Estimates, from a fitted model

Columns: ML-estimated dielectric constant; ML-estimated thermal conductivity λ [W m⁻¹ K⁻¹]; ML-estimated highest Γ-point phonon frequency [cm⁻¹]
Nb3PF20: 5.2 1.11 937
Ca3LaNb3O12: 34.1 1.30 841
Pb0.68Sn0.32Se: 305 1.36 47.2
ErMgO3: 15.6 4.88 649
Y1.3Dy0.7Mn2O7: 19.6 2.87 715
SrCr2S4: 11.6 2.41 380
Cr2As2O11: 8.0 4.75 1045
TaDyGeO6: 19.6 3.12 871
Ga4SnS8: 10.0 1.90 411
Sm2HgO4: 14.9 2.38 627
ZrTaAlO6: 23.5 4.98 887
Ba5ZnSi5O16: 9.5 1.90 1042
SrCu2Se2: 12.3 1.29 194
Ag2P2GeO7: 8.7 1.15 1200
Ge0.8Si0.2O2: 6.7 6.4 1046
NiTa2O3(PO4)2: 11.5 3.61 1219
Ba2CaSi2O7: 10.6 1.78 997
Sm0.8Gd0.2FeO3: 27.6 3.65 658
K2MgZrO4: 12.9 3.29 626
NaAlTe2S6: 13.8 0.92 469
SiSnO4: 8.8 19.6 1037
Mn0.28Zn0.72SnO3: 12.8 4.34 693
Sm2Sr4Cu2O9: 16.3 3.00 586
Cs2Ti3O7: 17.6 1.72 897
ScZrTaO6: 31.4 5.7 848
Ce2Te4S11Cl2: 14.1 0.97 435
Sr2HoNbO6: 28.3 2.40 791
TiNbAlO6: 25.6 3.00 897
Ta2TiCoO8: 27.8 2.13 882
Ba2Sb2Se3O2: 34.9 0.95 612
Ce0.95Eu0.05O1.925: 24.0 8.9 507
Ca4GdLa3O10: 23.6 1.41 618